# ML estimates for materials that may not exist

ML-r2SCAN gives the Sc-Pd-Zn compound Sc8PdZn2 [C2/m] a plasma frequency of 1.53 eV.
ML-r2SCAN gives a-Co0.65Hf0.11Si0.15B0.09 (remark: a learned potential made the glass) a density ρ of 9.14 g/cm^3.
ML-r²SCAN+rVV10 gives bilayer InSiTe3 (remark: this method failed a lab check) a work of adhesion (W_ad) of 0.260 J/m².
ML-HSE06 predicts that Ag3RhHfO5 (silver rhodium hafnium oxide) [C2/m] has an electronic part of the relative permittivity (ε_el) of 5.61.
ML-r2SCAN gives ReW4C5 (rhenium tungsten carbide) [Amm2] a bulk modulus K of 367 GPa.
ML-r²SCAN+rVV10 with HSE06 band edges predicts that Ir(111) on Ca-terminated orthorhombic perovskite-structured CaSnO3(010) has an n-type barrier height of 1.00 eV.
ML-r²SCAN+rVV10 with HSE06 band edges gives P-3m1 HfS2(0001) grown on Pca2_1 ZrO2(110) a ΔE_v (HfS2 relative to ZrO2) of -0.03 eV.
ML-r²SCAN+rVV10 predicts that CuInZrTe4 (copper indium zirconium telluride) [P3m1] has a bulk modulus K of 35.8 GPa.
ML-r²SCAN+rVV10 gives amorphous B65Si29Se6 oxide (remark: a learned potential made the glass) a Young's modulus of 31.7 GPa.
ML-r²SCAN+U gives AgMgNi2F8 [C2/m] (at 300 K) a phonon thermal conductivity of the isotopically pure crystal of 5.4 W/(m K).
ML-RPBE predicts that the (201) surface of BaLaCuS3 [Pm] has a CO adsorption energy (RPBE) of -0.36 eV.
ML-r²SCAN+rVV10 with HSE06 band edges gives Ni(001) on matlockite-structured LaOBr(001) an n-type barrier height of 1.42 eV.